Estimates for ideal, clean interfaces

crystal; functional; remark; separation work [J/m2]
tetragonal Ta2Si(112) grown on rhombohedral Y2C(10-14); ML-estimated r2SCAN+rVV10; -; 2.55
rock-salt TbAs(100) grown on hexagonal K3As(0001); ML-estimated r2SCAN+rVV10; this method failed a lab check: work of separation; 0.57
SiO2(001) [I-42d] grown on cubic Tl2PtCl6(100); ML-estimated r2SCAN+rVV10; -; 1.12
I41/amd YSi2(001) on Pm-3m TaIr3(111); ML-estimated r2SCAN+rVV10; -; 3.96
Pm-3m SrHg(110) on I4/mmm Pr2O2Te(101); ML-estimated r2SCAN+rVV10; this method failed a lab check: work of separation; 0.89
Pm-3n Mo3Ge(100) on Fd-3m Ge(111); ML-estimated r2SCAN+rVV10; this method failed a lab check: work of separation; 3.1
Pm-3m NbRh3(110) on Pm-3m HfIr3(100); ML-estimated r2SCAN+rVV10; -; 5.88
orthorhombic SrSnO3(010) grown on orthorhombic SrHfO3(010); ML-estimated r2SCAN+rVV10; -; 3.21